Within ML-r²SCAN+rVV10, tetragonal Sr5Te4Se (I4/mmm, #139) is found to have an effective mass of a hole (m*_h) of 0.68 m₀. monoclinic Li3Cr4Ni2Cl7O8 (P21, #4) was studied in ML-r²SCAN+U, where its effective mass of a hole (m*_h) equals 7.0 m₀. Within ML-r²SCAN+rVV10, triclinic C2H5CdN3O5Se (P-1, #2) is found to have an effective mass of a hole (m*_h) of 10.0 m₀. Within ML-r²SCAN+rVV10, rhombohedral CsInAl2Cl8 (R-3, #148) is found to have an effective mass of a hole (m*_h) of 7.0 m₀. Cs2TlVNiO2F8 (P-1) was studied in ML-r²SCAN+U+rVV10, where its effective mass of a hole (m*_h) equals 7.8 m₀. NaLiSn2N2 (Cm) was studied in ML-r²SCAN+rVV10, where its effective mass of a hole (m*_h) equals 0.94 m₀. triclinic Al5Ga3Rh2O15 (P-1, #2) was studied in ML-r2SCAN, where its effective mass of a hole (m*_h) equals 5.8 m₀. Within ML-r2SCAN, ErSnBiO5 (P21/c) is found to have an effective mass of a hole (m*_h) of 3.6 m₀. Within ML-r2SCAN, Rb3VO3Te (P21/m) is found to have an effective mass of a hole (m*_h) of 5.8 m₀. Within ML-r²SCAN+rVV10, FrAuSe2 (P4/mbm) is found to have an effective mass of a hole (m*_h) of 1.14 m₀. Within ML-r²SCAN+rVV10, monoclinic CeCl3F (C2/m, #12) is found to have an effective mass of a hole (m*_h) of 2.46 m₀. triclinic Ni5O9N3S (P-1, #2) was studied in ML-r²SCAN+rVV10, where its effective mass of a hole (m*_h) equals 5.3 m₀. Co2TiV3(SbO4)6 (P1) was studied in ML-r²SCAN+U, where its effective mass of a hole (m*_h) equals 18.3 m₀. Within ML-r²SCAN+U, orthorhombic YNi2InO7 (Imma, #74) is found to have an effective mass of a hole (m*_h) of 1.70 m₀. Within ML-r²SCAN+U, Fe3Mn2O8 (P21/c) is found to have an effective mass of a hole (m*_h) of 4.1 m₀. Within ML-r²SCAN+rVV10, monoclinic C44H24N4 (C2/c, #15) is found to have an effective mass of a hole (m*_h) of 4.1 m₀. Within ML-r²SCAN+U+rVV10, triclinic Cs2CuCoBr6 (P-1, #2) is found to have an effective mass of a hole (m*_h) of 1.34 m₀. trigonal NaMoTeO6 (P-31c, #163) was studied in ML-r2SCAN, where its effective mass of a hole (m*_h) equals 5.4 m₀. Within ML-r2SCAN, triclinic BaMgGaAgF8 (P1, #1) is found to have an effective mass of a hole (m*_h) of 23.4 m₀. Within ML-r²SCAN+rVV10, monoclinic KNO2 (C2, #5) is found to have an effective mass of a hole (m*_h) of 5.4 m₀. Within ML-r²SCAN+rVV10, trigonal LiTlHfCl6 (P-31c, #163) is found to have an effective mass of a hole (m*_h) of 0.88 m₀. monoclinic K2ZrBr4F2 (C2/m, #12) was studied in ML-r²SCAN+rVV10, where its effective mass of a hole (m*_h) equals 1.38 m₀. monoclinic CuScS2 (P2/m, #10) was studied in ML-r2SCAN, where its effective mass of a hole (m*_h) equals 0.71 m₀. orthorhombic RaCuPuS3 (Cmcm, #63) was studied in ML-r²SCAN+rVV10, where its effective mass of a hole (m*_h) equals 1.55 m₀.